Rough figures, taken from calculations and perturbed at random

With approximate HSE, we obtain for the Be-vacancy pair (Be_Al–V_Al) in cubic aluminium arsenide (remark: Be_Al–v_Al can rearrange into a lower defect) a (3−/4−) level relative to the valence band maximum of 2.19 eV.
With approximate HSE, we obtain for Si on As's site next to a vacancy of Ga in zinc-blende GaAs in F-43m (remark: Si_As–v_Ga can rearrange into a lower defect) a (2−/3−) level relative to the valence band maximum of 1.49 eV.
Calculations on C on O's site next to Hf on Si's site in α-quartz SiO2 in P3221 with approximate HSE (remark: C_O–Hf_Si(-1) has rearranged away from the named sites) yield an acceptor ionization energy (0/1−) of 3.67 eV.
With approximate HSE, we obtain for the Ge-vacancy pair (Ge_Si–V_N) in β-trisilicon tetranitride in P6_3/m, No. 176 a (3+/1+) level relative to the valence band maximum of -0.08 eV.
With approximate HSE, we obtain for O on N's site in h-BN in P63/mmc an acceptor ionization energy (0/1−) of 5.46 eV.
With approximate HSE, we obtain for the F-Sc pair (F_O–Sc_Hf) in monoclinic hafnium(IV) oxide (remark: at or just beyond a band edge in HSE06) a (1−/2−) level relative to the valence band maximum of 6.39 eV.
With approximate HSE, we obtain for Al on Hf's site next to Ti on Hf's site in HfZrO4 in Pc (an ordered alloy) (remark: Al_Hf–Ti_Hf can rearrange into a lower defect) a (1−/2−) level relative to the valence band maximum of 4.15 eV.
With approximate HSE, we obtain for the Mg-O pair (Mg_C–O_C) in carbon in Fd-3m, No. 227 an acceptor ionization energy (0/1−) of 2.08 eV.
Calculations on Mg on Al's site next to Sc on Al's site in wurtzite AlN in P63mc with approximate HSE yield an acceptor ionization energy (0/1−) of 0.78 eV.
Calculations on the Ge-Si pair (Ge_Y–Si_Y) in cubic yttrium sesquioxide with approximate HSE yield a (2+/0) level relative to the valence band maximum of 3.82 eV.
Calculations on Li on Ga's site next to Mg on Ga's site in wurtzite GaN in P63mc with approximate HSE (remark: the host may rearrange around Li_Ga–Mg_Ga(+1); the host may rearrange around Li_Ga–Mg_Ga(0)) yield a (1+/0) level relative to the valence band maximum of 0.28 eV.
With approximate HSE, we obtain for the Si-Si pair (Si_Sc–Si_Sc) in cubic scandium sesquioxide (remark: the host may rearrange around Si_Sc–Si_Sc(+4)) a (4+/3+) level relative to the valence band maximum of 0.77 eV.